Estimates from a network trained on simulations for real and hypothetical materials.

Na3(SeH)Se (P21/c), (011) surface; ML-r2SCAN+rVV10; ionization potential (IP) 3.88 eV
RbAgMoSe$_4$ (100) (I-4, No. 82); ML-r2SCAN+rVV10; ionization potential (IP) 5.65 eV